delafossite PtCoO$_2$(01$\bar{1}$2)/orthorhombic ZnSiN$_2$(100) / ML-r²SCAN+rVV10 with HSE06 band edges (remark: this method failed a lab check) / barrier height Φ$_{Bp}$ 2.06 eV